All results below come from a machine-learned surrogate that estimates what the named method would give; none is a calculation or measurement. Some random noise has been added.

If you need the complex binding energy for neutral pair from neutral constituents (positive means attraction) for the carbon–tin complex (C(Y)–Sn(Y)) in cubic yttrium oxide (Ia-3), ML-predicted HSE gives 1.32 eV.
Question: For the C–P complex (C$_{\mathrm{O}}$–P$_{\mathrm{O}}$) in α-SnO, what is the binding energy for neutral defects (> 0 is attractive) in ML-predicted HSE? Answer: about 1.19 eV.
We consider strontium fluoride (111) coated with tantalum(110), with a sheet density of 8.7e14 chlorine atoms per cm² at the boundary (remark: this method failed a lab check: a work of adhesion's change between two substrates), for which the ML-predicted r²SCAN+rVV10 work of separation (relaxed separated slabs minus the joined interface, per unit area, with the impurity on its preferred side) is 0.5 J/m².
The ML-predicted HSE data give the binding energy E_b (isolated defects minus complex) for neutral defects for Cr on Ge's site next to interstitial Hf in diamond-cubic Ge (Fd-3m) as 2.2 eV.
The value we adopt for the ML-predicted HSE binding energy of the complex (positive if bound) for neutral defects of a Cu dopant on an In site next to a Zr interstitial in CuAu-type In<sub>0.5</sub>Ga<sub>0.5</sub>As (ordered alloy) is 2.03 eV.
Going by ML-predicted r²SCAN, the interfacial segregation energy (energy at the preferred interface site, taking the semiconductor interior as zero) for an interface between Zr₃Cu₄Si₂ and silicon(110) containing the tin-on-Si substitution (remark: an idealized interface) should be -0.8 eV.
For a defect pair of a substitutional boron dopant and a substitutional molybdenum dopant in diamond cubic Si (Fd-3m, No. 227), the binding energy (positive if they attract) (between neutral defects) at the ML-predicted HSE level of theory is 0.9 eV.
For the Cr_i defect at an interface site in the Er₃Si₅/germanium(110) stack (remark: an idealized interface), the interfacial segregation energy (energy at the preferred interface site, taking the semiconductor interior as zero) expected from ML-predicted r²SCAN is -3.0 eV.
The ML-predicted HSE data give the binding energy (positive if they attract) (between neutral defects) for a substitutional Ge atom adjacent to a Ti interstitial in diamond cubic Si (Fd-3m, No. 227) as -0.1 eV.
For reference, the ML-predicted r²SCAN relaxed work of separation (impurity left on the energetically preferred surface) for the palladium(001)/baddeleyite-structured zirconia(-111) boundary decorated with chlorine at a coverage of 0.58 ML (remark: not checked against measurements) is about 0.13 J/m².
For the binding energy (positive if they attract) (between neutral defects) for the (Te_P + Zr_i) complex in 3C-gallium phosphide, the ML-predicted HSE value is -0.1 eV.
Applied to a Cl–Na defect pair (Cl_{i}–Na_{i}) in silicon (Si), ML-predicted HSE gives the binding energy (positive if they attract) (between neutral defects) as about 1.4 eV.
We consider the PdSn₄ (relaxed from COD 1536196)/silicon(110) interface with the beryllium-on-Si substitution (remark: an idealized interface), for which the ML-predicted r²SCAN segregation energy (negative when the best interface site is more stable than a site inside the semiconductor) is -1.2 eV.
Turning to one tungsten atom in an interstitial position held at the Zn4V complex in Si-I, the ML-predicted HSE interstitial trapping energy (energy before capture minus energy after, neutral charge states throughout) amounts to 1.6 eV.
Property: dopant segregation energy (best interface site relative to the semiconductor interior, negative if the interface is preferred); system: beryllium substituting for Si at the silicon(001) face beneath a layer of Hf₀.₆Mg₀.₄O₁.₆ (remark: an idealized interface; a learned potential made the glass); ML-predicted r²SCAN value: -1.2 eV.
Estimated relaxed work of separation for the potassium(110)/tungsten disilicide (001) junction incorporating hydrogen at an areal density of 7.3 nm^-2 (remark: this method has passed no lab check, and failed one on pairs that react) (ML-predicted r²SCAN+rVV10): about 1.39 J/m².
